Surrogate-model predictions

Calculations on K2Te (111) [Fm-3m] on PtF4 (100) [Fdd2] with estimated r2SCAN+rVV10 yield a work of separation of 1.93 J/m².

With estimated r2SCAN+rVV10, we obtain for Sc (0001) deposited on TiAl-terminated Ti3AlC (001) (remark: this method has passed no lab check, and failed one on pairs that react) a work of separation of 3.02 J/m².